Predictions of a model fitted to DFT (not first-principles results):

When a-Si-B-O-N (cation ratio Si:B = 78:22, N/(N+O) = 0.24) is calculated with ML-r2SCAN+rVV10 (remark: a learned potential made the glass), the formation energy relative to the pure elements is -2.3 eV atom⁻¹. When amorphous Fe–Co–B alloy (86 at.% Fe, 7 at.% Co and 7 at.% B) is calculated with ML-r2SCAN meta-GGA (remark: a learned potential made the glass), the formation energy relative to the pure elements is 0.1 eV atom⁻¹. We ran ML-r2SCAN meta-GGA on amorphous Co–Nb–Si alloy (69 at.% Co, 20 at.% Nb and 11 at.% Si) (remark: a learned potential made the glass) and found that its formation energy relative to the pure elements is 0.0 eV atom⁻¹. We ran ML-r2SCAN meta-GGA on amorphous Fe45P28W9Co18 (remark: a learned potential made the glass) and found that its formation energy relative to the pure elements is -0.1 eV atom⁻¹. When amorphous Si57Zr43 oxide is calculated with ML-r2SCAN+rVV10 (remark: a learned potential made the glass), the formation energy relative to the pure elements is -3.2 eV atom⁻¹. We ran ML-r2SCAN+rVV10 on amorphous Co64H21Si7N8 at 2.340 g/cm³ (remark: a learned potential made the glass) and found that its formation energy relative to the pure elements is 0.2 eV atom⁻¹. We ran ML-r2SCAN meta-GGA on amorphous W45Cu55 (remark: a learned potential made the glass) and found that its formation energy relative to the pure elements is 0.4 eV atom⁻¹. We ran ML-r2SCAN+rVV10 on a-SrBHfOx (Sr:B:Hf = 65:28:7) (remark: a learned potential made the glass) and found that its formation energy relative to the pure elements is -3.1 eV atom⁻¹. We ran ML-r2SCAN+rVV10 on amorphous Sn44Ga43Ge13 oxide (remark: a learned potential made the glass) and found that its formation energy relative to the pure elements is -1.8 eV atom⁻¹. When amorphous Hf54W46 is calculated with ML-r2SCAN meta-GGA (remark: a learned potential made the glass), the formation energy relative to the pure elements is 0.2 eV atom⁻¹. When a-SiC (atomic ratio Si:C = 76:24, mass density 2.406 g cm⁻³) is calculated with ML-r2SCAN+rVV10 (remark: a learned potential made the glass), the formation energy relative to the pure elements is 0.3 eV atom⁻¹. We ran ML-r2SCAN+rVV10 on a-Al-O-N (N/(N+O) = 0.17) (remark: a learned potential made the glass) and found that its formation energy relative to the pure elements is -2.9 eV atom⁻¹.